Output of a DFT surrogate for possibly hypothetical materials (not simulated directly).

When Li2AgSbS4 in I-42m, no. 121 is calculated with ML-r2SCAN, the hole mass is 1.49 m₀.
We ran ML-r2SCAN on K2AgInF6 in R-3, no. 148 and found that its hole mass is 3.5 m₀.
We ran ML-r²SCAN+rVV10 on CsRb3H4 in I4/mmm and found that its hole mass is 0.85 m₀.
When Zn2InNS2 in Cmc21, no. 36 is calculated with ML-r2SCAN, the hole mass is 1.01 m₀.
When ScRhCl6 in C2, no. 5 is calculated with ML-r²SCAN+rVV10, the hole mass is 3.13 m₀.
When Al2ZnCuO5 in I4/mmm, no. 139 is calculated with ML-r2SCAN, the hole mass is 2.32 m₀.
We ran ML-r2SCAN on Ag3HfF7 in Cm and found that its hole mass is 13.8 m₀.
When Be2AsN3 in Cmc21, no. 36 is calculated with ML-r²SCAN+rVV10, the hole mass is 1.10 m₀.
We ran ML-r²SCAN+rVV10 on CBrF3 in C2, no. 5 and found that its hole mass is 7.3 m₀.
We ran ML-HSE06 on V2Zn5Co2As2O17 in P-1, no. 2 and found that its hole mass is 9.5 m₀.
When BaZr(PO4)2 in P-3, no. 147 is calculated with ML-r2SCAN, the hole mass is 5.0 m₀.
We ran ML-r²SCAN+rVV10 on CsPbYCl6 in P312, no. 149 and found that its hole mass is 14.2 m₀.
When Cs2Li2HfTe4 in C2/m, no. 12 is calculated with ML-r²SCAN+rVV10, the hole mass is 0.58 m₀.
We ran ML-r2SCAN on LaScSe3 in Cmcm and found that its hole mass is 0.50 m₀.
We ran ML-r²SCAN+rVV10 on NaSbBr4 in C2/m and found that its hole mass is 1.20 m₀.
We ran ML-r²SCAN+rVV10 on CsNa2BiCl6 in P21, no. 4 and found that its hole mass is 7.9 m₀.
When K2CsAsO4 in P21/m, no. 11 is calculated with ML-r2SCAN, the hole mass is 10.7 m₀.
We ran ML-r²SCAN+U on Ba2Ga4FeGeO12 in P63/mmc and found that its hole mass is 7.0 m₀.
When Ba2ZnUO6 in Fm-3m, no. 225 is calculated with ML-r²SCAN+U, the hole mass is 1.64 m₀.
When Ag3TaO4 in I-42m, no. 121 is calculated with ML-r2SCAN, the hole mass is 2.09 m₀.
We ran ML-r2SCAN on CsFeIO6 in P312 and found that its hole mass is 9.5 m₀.
When K5Br2Cl3 in C2/m, no. 12 is calculated with ML-r²SCAN+rVV10, the hole mass is 3.9 m₀.
We ran ML-r²SCAN+rVV10 on CuCd3InS5 in P1 and found that its hole mass is 1.33 m₀.
When MnSnS3 in R-3, no. 148 is calculated with ML-HSE06 with spin-orbit coupling where it matters, averaged at 300 K, over all directions, the average hole effective mass (HSE06) is 1.14 m₀.